crystal, method, remark, formation energy [eV/atom]
Ti-Si-Ta-O glass (cation ratio Ti:Si:Ta = 41:30:29), ML-r2SCAN, a learned potential made the glass, -2.91